Machine-learning estimates, not calculations

estimated r²SCAN+rVV10 predicts that a RbBr(100) [Fm3̄m]/SnSe(010) [Cmcm] junction has a W_sep of 0.24 J/m^2.

estimated r²SCAN+rVV10 predicts that the Sr(111)/CaO(001) interface (remark: this method failed a lab check: a work of adhesion's change between two substrates) has a W_sep of 0.36 J/m^2.

estimated r²SCAN+rVV10 gives Fm-3m Ag(100) on Ia-3 Pr2O3(100) (remark: this method failed a lab check: work of separation) a W_sep of 0.91 J/m^2.

estimated r²SCAN+rVV10 gives a Zn₂V₂O₇(110) [C2/m]/PrNbO₄(221̄) [C2/c] junction a W_sep of 1.59 J/m^2.